Estimated by a model fitted to DFT

formula & space group & system & theory & remark & result \\
\hline
alpha-GaN & - & Mn on Ga's site next to Na on Ga's site & ML-estimated HSE06 & shallow levels aren't counted & ε(0/-1) − E_V 1.28 eV \\
sinoite (Si2N2O) & - & complex of interstitial Fe and an extra, interstitial H atom & ML-predicted HSE06 & shallow levels aren't counted & ε(0/-1) referenced to the valence band edge 4.75 eV \\
4H-SiC & - & Fe at a site normally held by Si and S substituting for Si on neighbouring sites & ML-predicted HSE06 & shallow levels aren't counted & +2/+1 level, VBM-referenced 0.27 eV \\
cubic BN & - & one Ba atom in place of a host B atom immediately neighbouring the Cu_i defect & ML-estimated HSE06 & shallow levels aren't counted & +2/+1 charge-state transition energy above the VBM 0.53 eV \\
diamond cubic Si & Fd-3m & Al_Si-F_Si pair & estimated HSE06 & shallow levels aren't counted & ε(+1/0) referenced to the valence band edge 0.62 eV \\
beta-Ga2O3 & C2/m & 1NN complex of an interstitial H atom with Nb on the Ga sublattice & ML-predicted HSE06 & shallow levels aren't counted & +3/+2 charge-state transition energy above the VBM 2.5 eV \\
zinc-blende ZnTe & - & Si atom occupying a Zn site next to a missing Te atom & ML-predicted HSE06 & shallow levels aren't counted & thermodynamic +2/0 level above the valence band 1.09 eV \\
polar orthorhombic HfO2 & - & Co_i defect and the N_O substitutional defect on neighbouring sites & estimated HSE06 & shallow levels aren't counted & -3/-4 charge-state transition energy above the VBM 6.01 eV \\
alpha-Al2O3 & R-3c & 1NN complex of Fe at a site normally held by Al with P on the Al sublattice & ML-predicted HSE06 & shallow levels aren't counted & (+3/+2) level measured from the valence band maximum 0.29 eV \\
α-quartz SiO2 & - & one Mg atom in place of a host Si atom in the first coordination shell of interstitial C & estimated HSE06 & shallow levels aren't counted & -1/-2 ionization level above the VBM 6.21 eV \\
monoclinic ZrO2 & P21/c & nearest-neighbour pair of O at a site normally held by Zr and La substituting for Zr & surrogate HSE06 & shallow levels aren't counted & ε(-4/-5) referenced to the valence band edge 4.51 eV \\
HfZrO4 & Pc & nearest-neighbour configuration of the Ag_Hf substitutional defect and substitutional Al on the Zr site, an ordered alloy & estimated HSE06 & shallow levels aren't counted & transition level above valence band (0/-1) 1 eV \\
α-SnO & - & complex of substitutional lanthanum on the tin sublattice and manganese substituting for tin & surrogate HSE06 & shallow levels aren't counted & transition level above valence band (0/-1) 0.53 eV \\
beta-Si3N4 & P63/m & C_N-Zn_Si pair & estimated HSE06 & shallow levels aren't counted & transition level above valence band (+1/0) 1 eV \\
bixbyite In2O3 & Ia-3 & rhenium on the indium site next to a missing indium atom & ML-predicted HSE06 & shallow levels aren't counted & position of the +3/+1 level above the VBM 1.04 eV \\
ZB InP & - & O on P's site next to Y on In's site & estimated HSE06 & shallow levels aren't counted & +1/0 level relative to the VBM 1.11 eV \\